Machine-learning estimates, not calculations

When a film of CsCl-type NdZn(111) on orthorhombic Nb2C(201) is calculated with surrogate r²SCAN+rVV10, the separation work is 3.2 J/m2.